Compound & Symmetry & Method & Remark & Result \\
\hline
Cs1 Mg7 P1 Te7 Zn1 & P2$_1$ & ML-optB86b-vdW & - & formation energy per atom -0.81 eV per atom \\
B$_2$O$_3$-SiO$_2$-Al$_2$O$_3$-P$_2$O$_5$ glass (molar ratio 30.3:59.2:6.3:4.2) & - & ML-r2SCAN+rVV10 & a learned potential made the glass & Young's modulus (Y) 44.9 GPa \\
lanthanum rhenium carbide LaRe$_3$C$_6$ & P6$_3$/mcm & ML-r²SCAN & - & estimated band gap 0.00 eV \\
As1 Mg1 Na1 O4 & P$\bar{1}$ & ML-r²SCAN & without LO-TO splitting & top zone-centre optical mode 894 cm-1 \\